A fitted model's guesses for known or invented materials (not first-principles results)

Formula & Method & Remark & Work of separation [J/m²] \\
\hline
Fm-3m ScN(100) on R-3m Sr2NI(0001) & ML-r2SCAN+rVV10 & this method failed a lab check & 0.3 \\
P63mc ZnO(10-10) on I41/amd ThCl4(101) & ML-r2SCAN+rVV10 & this method failed a lab check & 0.7 \\
Pa-3 PdAs2(100) on P-4m2 InGaAs2(001) [zincblende (100)] & ML-r2SCAN+rVV10 & this method failed a lab check & 1.1 \\
P61 In2Se3(10-10) on P-4m2 AlInP2(100) [zincblende (110)] & ML-r2SCAN+rVV10 & this method failed a lab check & 0.9 \\
ScAl3(111) deposited on 1T'-MoTe2(001) & ML-r2SCAN+rVV10 & this method failed a lab check & 0.8 \\
Ni3B(010) deposited on CaAgAs(10-10) & ML-r2SCAN+rVV10 & this method failed a lab check & 3.1 \\
TaN(10-11) [P-6m2] deposited on CsCuO(010), coincidence cell 4 & ML-r2SCAN+rVV10 & this method failed a lab check & 1.5 \\
P-6m2 WC(10-10) on P4mm BaTiO3(100), fit 3 & ML-r2SCAN+rVV10 & this method failed a lab check & 1.3 \\
CuAlTe2(110) deposited on InSb(110) & ML-r2SCAN+rVV10 & this method failed a lab check & 0.7 \\
ZnTe(100) deposited on Cu2GeTe3(010) & ML-r2SCAN+rVV10 & this method failed a lab check & 0.8 \\
I41/amd Zr9S2(001) on P63/mmc MoSe2(0001) & ML-r2SCAN+rVV10 & this method failed a lab check & 1.6 \\
Ag(111) deposited on PtSe2(0001) & ML-r2SCAN+rVV10 & this method failed a lab check & 1.0 \\